{"compound": "AgSbO3/CaGeO3 heterostructure on a (001) Ba0.5Sr0.5TiO3 substrate", "method": "an ML model of a dielectric-dependent hybrid + spin-orbit coupling", "remark": "this method failed a lab check", "electron barrier from the first layer into the second layer [eV]": 1.92}
{"compound": "GaAs/Al0.25Ga0.75As0.5P0.5 heterostructure on a (110) In0.5625Ga0.4375P substrate", "method": "ML-HSE06 + spin-orbit coupling", "remark": "this method failed a lab check", "hole barrier from the first layer into the second layer [eV]": 0.29}
{"compound": "Sr2PdTeO6", "space_group": "C2/m", "method": "ML-DFT-r2SCAN", "formation energy per atom [eV/atom]": -1.96}
{"compound": "Li3US4", "space_group": "I4/mmm", "method": "ML-r2SCAN+U", "bulk elastic modulus [GPa]": 47.9}
{"compound": "SrAsSe3", "space_group": "Pna21", "method": "ML-DFT-HSE06", "predicted band gap [eV]": 1.17}
{"compound": "Ni2Si on O-terminated diamond(110)", "method": "ML-DFT-r2SCAN", "γ_int [J m⁻²]": -0.38}
{"compound": "Bi3FeS6", "space_group": "Cmc21", "method": "ML-r2SCAN+rVV10", "conduction-band effective mass [m_0]": 3.0}
{"compound": "amorphous SiO2/HfO2 with an oxide layer of 75% Mg and 25% Te", "method": "ML-DFT-r2SCAN", "remark": "a learned potential made the glass; this method failed a lab check; the HfO2 is largely crystalline", "threshold-voltage change (ΔV_TH) [V]": -0.400}
{"compound": "SrPdF4", "space_group": "I4/mcm", "system": "(112) surface, from the bulk band edges", "method": "ML-DFT-HSE06", "ionisation energy [eV]": 7.63}
{"compound": "NaDy2Se3", "space_group": "P-3m1", "method": "ML-r2SCAN+rVV10", "bulk elastic modulus [GPa]": 56}
{"compound": "KMgAs", "space_group": "F-43m", "system": "(110) surface", "method": "ML-DFT-r2SCAN", "ionisation energy [eV]": 3.33}
{"compound": "Fe", "space_group": "P63/mmc", "system": "dilute-limit Mg incorporation", "method": "ML-DFT-r2SCAN", "dissolution energy from the elemental solute [eV]": 0.91}